Estimates, from a fitted model

For each compound: ML-estimated bulk modulus [GPa]; ML-estimated volume per atom [Å³/atom]; ML-estimated isotropic shear modulus [GPa]; ML-estimated formation enthalpy [eV/atom]
RuN2 = 339 8.6 210 0.26
Na0.93Ca0.032Al0.968Mg0.07Si2O6 = 137 10.1 80 -3.17
Cd2 Se1 Zr4 = 100 21 48 -0.59
neodymium dioxide (NdO2) = 156 13.9 64 -3.24
P1 S1 Ti1 = 116 15.5 77 -1.17
LiTb2GaSi2O9 = 135 11.8 63 -3.25
RbMgGaH6 = 21.3 13.4 16 -0.16
AlBAu = 164 13.3 64 -0.15
NdBH6 = 45.5 9.3 28 -0.37
Si4 Zr5 = 140 18.1 90 -1.00
O2 P2 Tb1 = 91 15.9 51 -2.33
Ga0.09Ag2.91P = 86 17.5 23 0.01
Mg1 Mo1 O3 = 169 10.6 80 -2.43
Ta0.37W0.63B = 333 10.5 220 -0.57
Ba4Te7 = 30.1 39 15 -1.47
Al4 O8 Ti1 = 166 10.1 100 -3.36